Estimated by a model fitted to DFT

Crystal & Space group & Case & Method & Remark & Result \\
\hline
sinoite (Si₂N₂O) & - & Li_{Si}–O_{N} pair & ML-estimated HSE06 & shallow levels aren't counted & (0/-) acceptor level above the valence band 1.79 eV \\
m-HfO₂ & - & C_{O}–Mn_{Hf} pair & ML-HSE06 & shallow levels aren't counted & (+/-) transition level above the valence band 3.56 eV \\
m-ZrO₂ & - & In_{Zr}–Nb_{Zr} pair & surrogate HSE06 & shallow levels aren't counted & (0/-) acceptor level above the valence band 4.02 eV \\
rutile (TiO₂) & - & Ga_{Ti}–Mn_{Ti} pair & estimated HSE06 & shallow levels aren't counted & (2+/+) double donor level above the valence band 0.25 eV \\
diamond cubic Si & - & Pd_{Si}–Oᵢ pair & surrogate HSE06 & shallow levels aren't counted & (0/-) acceptor level above the valence band 0.94 eV \\
ordered Hf₀.₅Zr₀.₅O₂ & Pc, no. 7 & N_{O}–Liᵢ pair, compositionally ordered alloy & ML-predicted HSE06 & shallow levels aren't counted & (2+/0) transition level above the valence band 1.73 eV \\
CuAu-I ordered InGaAs2 & P-4m2 & C on As's site next to Ta on In's site, an ordered alloy & ML-predicted HSE06 & shallow levels aren't counted & (+/0) donor level above the valence band 0.59 eV \\
diamond (C) & - & As_{C}–Au_{C} pair & ML-estimated HSE06 & shallow levels aren't counted & (+/0) donor level above the valence band 0.67 eV \\
zircon-type HfSiO₄ & - & F_{O}–Sn_{Hf} pair & surrogate HSE06 & shallow levels aren't counted & (+/-) transition level above the valence band 4.44 eV \\
ZrSiO₄ & I4₁/amd, no. 141 & Na_{Si}–Sc_{Zr} pair & surrogate HSE06 & shallow levels aren't counted & (0/-) acceptor level above the valence band 1.46 eV \\
zinc-blende GaAs & F-43m & La on Ga's site next to a vacancy of Ga & ML-estimated HSE06 & shallow levels aren't counted & (-/2-) double acceptor level above the valence band 0.61 eV \\
tungstenite (WS₂) & P6₃/mmc, no. 194 & Li_{W}–N_{S} pair & ML-HSE06 & shallow levels aren't counted & (-/2-) double acceptor level above the valence band 0.77 eV \\